Estimates, from a fitted model

Columns: ML-estimated optical dielectric constant; ML-estimated coefficient of linear thermal expansion [10⁻⁶/K]; ML-estimated forbidden gap [eV]; ML-estimated formation enthalpy [eV atom⁻¹]
Bi4Br5 is 9 28 0.65 -0.57
Ir2I6 is 7.2 22 1.47 -0.22
La4Cr2FeSO12 is 4.6 10 1.57 -2.9
Cd0.95Mg0.05O is 5.1 13 2.66 -1.4
CrS6Tb3 is 8 12 1.37 -2.0
Ba3Al2WO9 is 3.9 10 3.66 -3.2
CoF5Sr (C2/c, No. 15) is 2.3 14 3.21 -3.0
Nb2NiS5 is 23 13 0.28 -1.0
BaS0.92Te0.08 is 4.5 14 3.53 -2.4
As4La2O13 (P21/c, No. 14) is 3.3 8 5.23 -2.2
Fe6Mg3S16Si2 is 7.4 12 1.19 -0.9
C2/c BaCl2O6 is 2.6 37 7.52 -0.9
K3Be2H7 is 2.7 31 5.64 -0.32
In5F9 is 3.3 22 3.16 -2.4
Ba2Mg2Fe12S22 is 9 13 0.50 -0.8
LiO9SrV3 is 3.7 10 2.81 -2.6
Tl0.03Ag0.97Cl (Fm-3m, No. 225) is 4.0 33 3.18 -0.66
Mg(CaP)2 is 6.7 13 2.07 -1.2
Dy2Ti1.94V0.06O7 is 5.1 10 3.10 -3.6
Cr2S9W is 7.7 13 1.26 -0.56
Zn2.73Al0.1764In0.0036N2 is 6.3 12 1.79 -0.24
PbC2Se2N2 is 5.3 20 2.90 0.23
Mn0.81Co0.19Se is 7.1 7.8 2.23 -0.71
La2Mg0.03MnCo0.97O6 is 5.8 11 1.18 -2.8
AgCs2Se4V is 5.0 25 1.41 -0.9
iridium tetrafluoride (IrF4) is 3.8 18 1.27 -1.5
K0.07Na0.93Br is 2.6 42 6.92 -1.9